According to ML-r2SCAN+U, Mg6MnCoRhO12 (space group P1) has a predicted band gap of 0.2 eV.

According to ML-DFT-r2SCAN, RuZr in contact with a-HfSiO4 (remark: a learned potential made the glass) has a work of separation W_sep without relaxation of 2.3 J/m2.

At the ML-DFT-r2SCAN level, Mg3Cu10Si5Hg2Te15Se5 (space group Cm) shows an isotopically pure average lattice thermal conductivity at room temperature (r2SCAN, BTE) of 1.4 W m-1 K-1.

According to ML-DFT-r2SCAN, ScNb4Pd (space group F-43m) has a resistivity ρ at 300 K of 67 μΩ cm.

According to ML-r2SCAN+rVV10, a-In0.46Ga0.28Zn0.22Ge0.04O1.41 (remark: a learned potential made the glass) has a formation energy E_f of -1.8 eV per atom.

At the ML-DFT-r2SCAN level, Sc3BiPt2 (space group Pmc21) shows a ħω_p of 2.1 eV.

At the ML-HSE06+SOC level, an In0.25Ga0.75As0.1875Sb0.8125/GaSb0.9375As0.0625 heterostructure on Al0.8125Ga0.1875Sb(001) (remark: this method failed a lab check) shows a valence band offset (In0.25Ga0.75As0.1875Sb0.8125 relative to GaAs0.0625Sb0.9375) of -0.1 eV.

According to ML-DFT-r2SCAN, AlSn in contact with a-HfO2 (remark: a learned potential made the glass; this method failed a lab check) has an effective work function of the metal on the dielectric of 3.6 eV.

According to ML-RPBE, HfSi16PoIrRu15(102) surface (space group Pmmn) has a H adsorption energy (RPBE) of -0.5 eV.

According to ML-DFT-HSE06, Rb3Y7AlSbTe15 (space group Cmcm) has a predicted band gap of 1.6 eV.

At the ML-DD-RSH-CAM level, a missing Se atom (V_{Se}) in BeInGaSe4 (space group I-4) (remark: further charges may be stable) shows a charge-state transition level (+1/0) referenced to the VBM of 1.2 eV.

At the ML-DFT-r2SCAN level, Zr4Nb2Ga3C3 (space group C2/c) shows a predicted band gap of 0.0 eV.